- V3KCs2F12 (C2/c): ML-r²SCAN+U shifted to the HSE06 gap direct absorption onset at α = 10 μm⁻¹ 5.35 eV
- Ga2Mg2Ba (I4/mmm): ML-DFT (r2SCAN) reflectivity at the bottom of the spectral dip 43.8 %